Calculated results with some random noise added

compound, case, functional, transition level above valence band (-1/-2) [eV]
baddeleyite-type HfO2, complex of Ba at a Hf site and a W_Hf substitution, approximate HSE06, 4.37